Output of a DFT surrogate for possibly hypothetical materials

ML-DFT (r2SCAN) run on Fe₇₆Nb₅B₁₉ amorphous alloy (remark: a learned potential made the glass; the modulus is about 15% above a fully relaxed glass's) finished: Young's modulus = 170 GPa
ML-r2SCAN+rVV10 run on a-Y₆₁N₃₂O₇ (mass density 2.577 g cm⁻³) (remark: a learned potential made the glass) finished: Young's modulus = 97 GPa
ML-r2SCAN+rVV10 run on amorphous Cu70Ta30 oxynitride with 21% N (remark: a learned potential made the glass) finished: Young's modulus = 86 GPa
ML-r2SCAN+rVV10 run on Sn₅₈In₁₃Ge₂₉ amorphous alloy (remark: a learned potential made the glass) finished: Young's modulus = 51.3 GPa
ML-r2SCAN+rVV10 run on a-Ga₄₂S₅₈ (remark: a learned potential made the glass) finished: Young's modulus = 46.1 GPa
ML-r2SCAN+rVV10 run on non-crystalline SnO2-In2O3-HfO2 (23.4 mol% HfO2 and 17 mol% In2O3, balance SnO2) (remark: a learned potential made the glass) finished: Young's modulus = 126 GPa
ML-r2SCAN+rVV10 run on amorphous Y40Zr32La28 oxide (remark: a learned potential made the glass) finished: Young's modulus = 108 GPa
ML-r2SCAN+rVV10 run on amorphous Zn41Te59 (remark: a learned potential made the glass) finished: Young's modulus = 31.9 GPa
ML-DFT (r2SCAN) run on Fe₆₁Nb₂₈W₁₁ amorphous alloy (remark: a learned potential made the glass; the modulus is about 15% above a fully relaxed glass's) finished: Young's modulus = 141 GPa
ML-r2SCAN+rVV10 run on a-(TiO₂)₀.₇₄₂(Nb₂O₅)₀.₂₅₈ (remark: a learned potential made the glass) finished: Young's modulus = 97 GPa
ML-r2SCAN+rVV10 run on amorphous Si52Fe27Mg21 oxynitride with 15% N (remark: a learned potential made the glass) finished: Young's modulus = 100 GPa
ML-r2SCAN+rVV10 run on amorphous In48Ni36W16 oxide (remark: a learned potential made the glass) finished: Young's modulus = 92 GPa
ML-r2SCAN+rVV10 run on amorphous Si62B28Ca10 oxynitride with 12% N (remark: a learned potential made the glass) finished: Young's modulus = 65 GPa
ML-r2SCAN+rVV10 run on a-Si₀.₈₇Ba₀.₁₃O₀.₄₆₂N₀.₉₃₉ (remark: a learned potential made the glass) finished: Young's modulus = 142 GPa
ML-r2SCAN+rVV10 run on a-(HfO₂)₀.₄₃₂(ZrO₂)₀.₄₃₂(Al₂O₃)₀.₁₃₆ (remark: a learned potential made the glass) finished: Young's modulus = 146 GPa
ML-r2SCAN+rVV10 run on amorphous Y46Te41S13 (remark: a learned potential made the glass) finished: Young's modulus = 48.0 GPa
ML-r2SCAN+rVV10 run on non-crystalline HfO2-ZnO-BaO (37 mol% ZnO and 19 mol% BaO, balance HfO2) (remark: a learned potential made the glass) finished: Young's modulus = 89 GPa
ML-r2SCAN+rVV10 run on a-(B₂O₃)₀.₈₉(P₂O₅)₀.₁₁ (remark: a learned potential made the glass) finished: Young's modulus = 36.3 GPa
ML-r2SCAN+rVV10 run on a-Mg₅₅As₄₅ (remark: a learned potential made the glass) finished: Young's modulus = 51.4 GPa
ML-DFT (r2SCAN) run on a-Ti₇₀Al₇N₂₃ (remark: a learned potential made the glass; the modulus is about 15% above a fully relaxed glass's) finished: Young's modulus = 158 GPa
ML-r2SCAN+rVV10 run on a-(Al₂O₃)₀.₂₆₆(ZrO₂)₀.₃₆₇(TeO₂)₀.₃₆₇ (remark: a learned potential made the glass) finished: Young's modulus = 96 GPa
ML-DFT (r2SCAN) run on Co₄₈Fe₂₇Nb₁₇Ta₈ amorphous alloy (remark: a learned potential made the glass; the modulus is about 15% above a fully relaxed glass's) finished: Young's modulus = 154 GPa
ML-r2SCAN+rVV10 run on a-(Al₂O₃)₀.₆₉₉(HfO₂)₀.₂₃(Y₂O₃)₀.₀₇₁ (remark: a learned potential made the glass) finished: Young's modulus = 152 GPa
ML-DFT (r2SCAN) run on W₇₃Ni₂₀Mg₇ amorphous alloy (remark: a learned potential made the glass; the modulus is about 15% above a fully relaxed glass's) finished: Young's modulus = 188 GPa